Values estimated by a neural network for known or invented materials (not simulated directly).

According to an ML model of a dielectric-dependent hybrid+SOC, the β-AlIn0.25Ga0.75O3–β-Al0.25In0.25Ga1.5O3 heterointerface (substrate: β-Al1.25Ga0.75O3(010)) (remark: this method failed a lab check) has a valence-band offset (β-AlIn0.25Ga0.75O3 minus β-Al0.25In0.25Ga1.5O3) of -0.10 eV.

According to an ML model of a dielectric-dependent hybrid+SOC, the SrSn0.25Ti0.75O3–potassium tantalate heterointerface (substrate: Sr0.5Pb0.5Zr0.25Sn0.75O3(001)) (remark: this method failed a lab check) has a valence-band offset (SrSn0.25Ti0.75O3 minus KTaO3) of 0.12 eV.

According to an ML model of a dielectric-dependent hybrid+SOC, BiGaO3/BiYO3 on LaScO3(001) (remark: this method failed a lab check) has a valence-band offset (BiGaO3 minus BiYO3) of -0.22 eV.

According to an ML model of a dielectric-dependent hybrid+SOC, the potassium tantalate–LaAl0.5In0.5O3 heterointerface (substrate: PrScO3(001)) (remark: this method failed a lab check) has a valence-band offset (KTaO3 minus LaAl0.5In0.5O3) of 0.09 eV.

At the ML model of a dielectric-dependent hybrid+SOC level, the La0.5Bi0.5ScO3–KTa0.25Sb0.75O3 heterointerface (substrate: SrTiO3(001)) (remark: this method failed a lab check) shows a valence-band offset (La0.5Bi0.5ScO3 minus KTa0.25Sb0.75O3) of 1.71 eV.

At the ML model of a dielectric-dependent hybrid+SOC level, the Ca0.5Pb0.5ZrO3–lead metastannate heterointerface (substrate: BaSnO3(001)) (remark: this method failed a lab check) shows a valence-band offset (Ca0.5Pb0.5ZrO3 minus PbSnO3) of 0.44 eV.

At the ML model of a dielectric-dependent hybrid+SOC level, the LaAl0.5Sc0.5O3–strontium germanate heterointerface (substrate: KTaO3(001)) (remark: this method failed a lab check) shows a valence-band offset (LaAl0.5Sc0.5O3 minus SrGeO3) of -0.14 eV.

At the ML model of a dielectric-dependent hybrid+SOC level, the β-AlGaO3–β-Ga2O3 heterointerface (substrate: β-Al0.5In0.25Ga1.25O3(010)) (remark: this method failed a lab check) shows a valence-band offset (β-AlGaO3 minus β-Ga2O3) of -0.01 eV.